According to ML-DFT-r2SCAN, FrNa₂AsO₄ (I4̄2m, #121) has a bulk modulus of 45.3 GPa.

At the ML-DFT-r2SCAN level, Ta₄Zr₄N (P4/mmm, #123) shows a bulk modulus of 153 GPa.